Neither calculated nor measured, every value below is a machine-learned model's estimate of what the named method would find. Some random noise has been added.

In the surrogate HSE06 description of a pair of adjacent defects in zinc-blende GaP comprising an interstitial Pd atom and a single Si atom replacing Ga, the binding energy (separated minus paired, all defects neutral) is 0.52 eV.
If surrogate HSE06 is used for one Ru atom in place of a host Cd atom next to a single P atom replacing Te in zinc-blende CdTe, the resulting pair binding energy (energy of the isolated neutral defects minus that of the neutral pair) is about 1.5 eV.
For the neutral binding energy (referenced to the two isolated neutral defects, positive if pairing is favoured) of a defect pair in ZnSe (F-43m) with a single Bi atom replacing Zn next to a single Sc interstitial, surrogate HSE06 yields 1.57 eV.
For a system consisting of the Au_i defect trapped at a single Al vacancy in AlAs (F-43m), the surrogate HSE06 binding energy (separated minus paired, all defects neutral) is about 3.23 eV.
The value we adopt for the surrogate HSE06 defect binding energy (pair and separate parts all uncharged, positive means bound) of the nearest-neighbour configuration of the Be-on-La substitution and C at a site normally held by O in La2O3 (P-3m1) is about 1.33 eV.
With surrogate HSE06, the binding energy (cost of moving the two defects far apart, all species neutral) for a pair of adjacent defects in bulk hexagonal BN comprising one Br atom in place of a host N atom and Zn substituting for B is 6.8 eV.
Note on Y2O3 in which a vacancy left by a missing O atom has captured a single Ti interstitial (remark: all defects neutral): pairwise binding energy with surrogate HSE06 is 1.53 eV.
